# Approximate values from a learned model for known or invented materials

ML-HSE06 predicts that SrAgInF6 (No. 102) has an ion-clamped dielectric constant of 2.13.
ML-r2SCAN gives the (100) surface of LaGe2 (Cmcm) a surface energy γ of 0.87 J/m².
ML-HSE06 gives the (101) surface plane of C13H12N2O5 (No. 2) (from the bulk band edges) an ionization potential (IP) of 6.38 eV.
ML-r2SCAN gives the a-SiO2/a-HfO2 interface with La–Sr oxide interlayer (cation ratio 50:50) (remark: a learned potential made the glass; this method failed a lab check; the HfO2 is largely crystalline) a Vth change of -0.957 V.
ML-r2SCAN gives the (010) surface of Ac6BSe3S2 (C2/m) a work function φ of 2.17 eV.
ML-r2SCAN predicts that Ti5Si2Sb (No. 140) has a plasma frequency ω_p of 2.45 eV.
ML-HSE06 predicts that Ba2Zn2O5 (Pna21) has an estimated energy gap of 3.55 eV.
ML-HSE06 gives Ra3Ti2ZrO9 (P-3m1) an ion-clamped dielectric constant of 5.03.
ML-r2SCAN+rVV10 gives Ba3SrBi4F20 (P1) an electron effective mass of 2.41 mₑ.
ML-r2SCAN+rVV10 gives AgMnBr4 (No. 12) a plasma frequency ω_p of 1.58 eV.
ML-r2SCAN+rVV10 gives NaScS2 (10-14) [R-3m] with a cubic ZrO2 (110) overlayer (remark: this method failed a lab check) a work of separation W_sep of 1.19 J/m².
ML-r2SCAN gives a dilute Fe impurity in La (No. 194) a ΔH_sol (elemental solute reference) of 1.13 eV.
ML-r2SCAN with HSE06 band edges gives the point defect Li_Sr in SrMg2S3 (No. 164) (in the growth that favours it most) (remark: further charges may be stable) a formation energy with the Fermi level at midgap of -0.70 eV.
ML-r2SCAN gives AcZnIO6 (No. 149) a bulk elastic modulus of 120 GPa.
ML-r2SCAN gives HfZr4N5 (I4/m) a bulk elastic modulus of 269 GPa.
ML-r2SCAN with HSE06 band edges predicts that TaPd2 on InGaP2 (001) (remark: this method failed a lab check) has an n-type SBH of 0.82 eV.
ML-PBEsol gives Y2ZrPd3Al3 (No. 38) a resistivity ρ at 300 K of 51 μΩ-cm.
ML-r2SCAN predicts that the (101) surface plane of Li2GaAlSi4As8 (No. 81) has a surface energy γ of 0.76 J/m².
ML-r2SCAN+U gives the (010) surface plane of SnPSbO6 (No. 29) (from the bulk band edges) an ionization potential (IP) of 7.00 eV.
ML-r2SCAN+rVV10 predicts that the (101) surface plane of ScCuGe (No. 62) has a work function φ of 3.53 eV.
ML-r2SCAN with HSE06's shift predicts that SiTiLaOx glass (Si:Ti:La = 56:29:15) (remark: a learned potential made the glass; this method failed a lab check) has an estimated optical band gap (Tauc) of 4.58 eV.
ML-r2SCAN gives Na2BaMg(PO4)2 (No. 147) an electron effective mass of 0.47 mₑ.
ML-HSE06 predicts that the (110) surface plane of LiScPdSn (No. 216) (from the bulk band edges) has an ionization potential (IP) of 3.55 eV.
ML-r2SCAN+rVV10 gives ZrTiMn2Te4 (No. 225) a formation energy from the elements of -0.61 eV/atom.